Rough figures, taken from calculations and perturbed at random.

The approximate r2SCAN meta-GGA number for the E(0/2-) - E_VBM of the silicon-aluminum pair (SiN–AlSi) in β-Si3N4 (P63/m) is 3.4 eV.
The approximate HSE06 hybrid DFT number for the complex binding energy for neutral pair from neutral constituents (isolated defects minus complex) of the sulfur-magnesium pair (SN–MgB) in cubic BN (F-43m) is about 5.6 eV.
The value we adopt for the approximate r2SCAN meta-GGA E(-/2-) - E_VBM of an oxygen-site vacancy (VO) in monoclinic ZrO2 (P21/c) (remark: at or just beyond a band edge in HSE06) is about 4.2 eV.
Here the complex binding energy for (vanadium_{Si}–V_{C})^2+ from vanadium_{Si}^0 + V_{C}^2+ (isolated defects minus complex) for a carbon-site vacancy complexed with vanadium on the silicon site in 4H-SiC is given by approximate HSE06 hybrid DFT as about 0.2 eV.
In the approximate r²SCAN+rVV10 with HSE06 band edges description of the Ag2BaSnS4(001)/YPtSb(110) heterojunction, the conduction band offset of Ag2BaSnS4 with respect to YPtSb is about 0.01 eV.
Result for S substituting for Ge or Si at the interface between Si0.5Ge0.5 and the Ge(001) substrate (1.55×10¹⁴ cm⁻²) (remark: the alloy is an ordered stand-in), approximate HSE06 hybrid DFT level, energy at the Ge site in bulk Si0.5Ge0.5 relative to the main interface site: 0.00 eV.
We consider the hydrogen-phosphorus pair (H_{i}–P_{C}) in 4H-SiC, for which the approximate HSE06 hybrid DFT complex binding energy for EF at midgap (isolated defects minus complex) is 0.1 eV.
We report the approximate PBE0 complex binding energy for (Si_{Al}–Y_{Al})^- from Si_{Al}^- + Y_{Al}^0 (isolated defects minus complex) for Si on Al's site next to Y on Al's site in wurtzite AlN (P63mc) as 0.23 eV.
We consider In incorporated on Ge or Si sites at the boundary between the Si0.5Ge0.5 layer and the underlying Si(111) (1.95×10¹⁴ cm⁻²) (remark: the alloy is an ordered stand-in), for which the approximate HSE06 hybrid DFT energy of segregation from the silicon interior to the interface is -0.4 eV.
Evaluating the ΔEm for 3D migration for Co_{i} migration in cubic CaF2 (Fm-3m, fluorite-type, +1 charge state, unpaired electrons: 2) with approximate r2SCAN meta-GGA gives about 1.65 eV.
With the approximate HSE06 hybrid DFT functional, the energy of segregation from the silicon interior to the interface for substitutional Tl on Ge or Si sites at the Si/Si0.75Ge0.25(001) heterointerface (1.66×10¹⁴ cm⁻²) (remark: the alloy is an ordered stand-in) works out to -0.17 eV.
Method: approximate r²SCAN+rVV10 with HSE06 band edges; property: valence band offset of As2Se3 with respect to AuBr; structure: the As2Se3(010)/AuBr(001) heterojunction; value: 0.34 eV.
What does approximate r2SCAN meta-GGA give for the E(+/0) - E_VBM of the nitrogen-fluorine pair (NO–FO) in cassiterite (SnO2)? 0.9 eV.
The ideal work of separation (W_sep) that approximate r²SCAN+rVV10 assigns to LuPd(110) deposited on Pd20Te7(11-20) is about 2.7 J/m^2.
Next is the tetragonal ZrO2(101)/GaGeTe(0001) heterojunction, where approximate r²SCAN+rVV10 with HSE06 band edges puts the valence band offset of ZrO2 with respect to GaGeTe at about -3.27 eV.
